Surrogate-model predictions:

We ran ML-r²SCAN on the (110) surface of ZnNi2Se4 (I41/a) and found that its adsorption energy of F by r2SCAN is 0.27 eV. We ran ML-r2SCAN with HSE06 band edges on iridium at the oxygen position in monoclinic MgZn<sub>7</sub>O<sub>8</sub> (magnesium zinc oxide) (Cm) (remark: further charges may be stable) and found that its transition level above valence band (+1/0) is 1.39 eV.